Rough figures, taken from calculations and perturbed at random

wurtzite GaN, complex of B occupying one Ga site and one In atom in place of a host Ga atom at nearest-neighbour separation
functional: approximate HSE06
binding energy (attraction positive) for B_Ga(0) + In_Ga(0) → B_Ga–In_Ga(0): 0.55 eV